# Values estimated by a neural network for real and hypothetical materials (not simulated directly)

MgIn2SiP4 (I-4, no. 82) (temperature: 300) was studied in ML-r²SCAN, where its r2SCAN-BTE orientationally averaged lattice thermal conductivity at 300 K in the isotopically pure limit equals 21 W/mK. Within ML-r2SCAN+rVV10, MnZrS3 (P2_1/m, no. 11) (for T = 300 K) is found to have a lattice thermal conductivity without isotope scattering of 3 W/mK. SrPtO3 (Cmcm, no. 63) (for T = 300 K) was studied in ML-r²SCAN, where its lattice thermal conductivity without isotope scattering equals 29 W/mK. Within ML-r²SCAN, SrLi6Ga7Se9S6 (Cc, no. 9) (temperature: 300) is found to have a r2SCAN-BTE orientationally averaged lattice thermal conductivity at 300 K in the isotopically pure limit of 1.5 W/mK. Within ML-r²SCAN, SnB4O7 (Pmn2_1, no. 31) is found to have a r2SCAN-BTE orientationally averaged lattice thermal conductivity at 300 K in the isotopically pure limit of 8 W/mK. Within ML-r²SCAN, SnGe7P16 (P2/c) is found to have a r2SCAN-BTE orientationally averaged lattice thermal conductivity at 300 K in the isotopically pure limit of 9 W/mK. Within ML-r²SCAN, Rb2HfTe3 (P2_1/c, no. 14) is found to have a r2SCAN-BTE orientationally averaged lattice thermal conductivity at 300 K in the isotopically pure limit of 0.4 W/mK. Within ML-r²SCAN, Si3(BO3)4 (I-43d, no. 220) is found to have a r2SCAN-BTE orientationally averaged lattice thermal conductivity at 300 K in the isotopically pure limit of 1.3 W/mK.